Estimated by a model fitted to DFT

According to surrogate hybrid DFT (HSE06), vanadium in an interstitial position adjacent to N in an interstitial position in baddeleyite-type hafnium(IV) oxide (remark: shallow levels aren't counted) has a transition level (+5/+4) above Ev of 1.08 eV. At the ML-HSE06 level, interstitial F directly beside one P atom in place of a host O atom in θ-Al2O3 (remark: shallow levels aren't counted) shows a ε(+3/+2) above the valence band maximum of 0.95 eV.